Neural-network predictions for known or invented materials:

ML-r²SCAN run on tetragonal Al2PtY (P4/mmm, tetragonal) finished: intensity reflection coefficient at 633 nm = 56.0 %
ML-r²SCAN run on SrLa2Au8 (P2/c) finished: intensity reflection coefficient at 633 nm = 58.2 %
ML-r²SCAN run on Sr2La2Si4GeRu (P4/mbm) finished: intensity reflection coefficient at 633 nm = 46.5 %
ML-r²SCAN run on orthorhombic In5Mg6 (Immm, orthorhombic) finished: intensity reflection coefficient at 633 nm = 81.2 %
ML-r²SCAN run on rhombohedral Li4LaCa2Sc (R-3m, rhombohedral) finished: intensity reflection coefficient at 633 nm = 66.9 %
ML-r²SCAN run on cubic EuBa2SeO6 (Fm-3m, cubic) finished: intensity reflection coefficient at 633 nm = 8.5 %
ML-r²SCAN run on rhombohedral AuPtSrBa (R3m, rhombohedral) finished: intensity reflection coefficient at 633 nm = 39.6 %
ML-r²SCAN run on Cu2Ni8Al (C2/m) finished: intensity reflection coefficient at 633 nm = 67.7 %
ML-r²SCAN run on cubic InZnLi2 (Fm-3m, cubic) finished: intensity reflection coefficient at 633 nm = 59.3 %
ML-r²SCAN run on Ba4SrZrNbZn (P63/mmc) finished: intensity reflection coefficient at 633 nm = 55.4 %
ML-r²SCAN run on orthorhombic Mo3Bi2CrB4 (Amm2, orthorhombic) finished: intensity reflection coefficient at 633 nm = 52.9 %
ML-r²SCAN run on trigonal Co3GaZn4Sr2 (P3m1, trigonal) finished: intensity reflection coefficient at 633 nm = 59.8 %
ML-r²SCAN run on Ga5Pb4 (P-4m2) finished: intensity reflection coefficient at 633 nm = 80.1 %
ML-r²SCAN run on trigonal Nb6PbTe8 (P-3, trigonal) finished: intensity reflection coefficient at 633 nm = 45.9 %
ML-r²SCAN run on monoclinic ordered Mg0.5Zn1.5Sn (C2/m, monoclinic) finished: intensity reflection coefficient at 633 nm = 73.3 %
ML-r²SCAN run on rhombohedral AlMg3Ca2 (R-3m, rhombohedral) finished: intensity reflection coefficient at 633 nm = 76.4 %
ML-r²SCAN run on tetragonal Sn4MnRh3Ba2 (P-4m2, tetragonal) finished: intensity reflection coefficient at 633 nm = 54.4 %
ML-r²SCAN run on orthorhombic Cu5BiLa6 (Immm, orthorhombic) finished: intensity reflection coefficient at 633 nm = 51.4 %
ML-r²SCAN run on monoclinic Mn2Sc2PSe4 (C2/m, monoclinic) finished: intensity reflection coefficient at 633 nm = 34.2 %
ML-r²SCAN+rVV10 run on trigonal Zr4CuO2S4 (P3m1, trigonal) finished: intensity reflection coefficient at 633 nm = 37.4 %
ML-r²SCAN run on tetragonal Bi2Nb10Sc3Sb2As4 (I4/mmm, tetragonal) finished: intensity reflection coefficient at 633 nm = 51.3 %
ML-r²SCAN run on orthorhombic Ag6YLaP16 (Cmmm, orthorhombic) finished: intensity reflection coefficient at 633 nm = 38.4 %
ML-r²SCAN run on tetragonal Ni8Sb (I4/mmm, tetragonal) finished: intensity reflection coefficient at 633 nm = 66.6 %
ML-r²SCAN+rVV10 run on Cu3Rh3S8 (R-3m) finished: intensity reflection coefficient at 633 nm = 39.2 %